ML estimates for real and hypothetical materials

ML-r2SCAN meta-GGA gives the (112) surface of Sc3P in Cmcm a WF of 3.4 eV.
ML-r2SCAN meta-GGA predicts that the (31-1) surface of Ca2RhPbO6 in C2/m has a WF of 5.4 eV.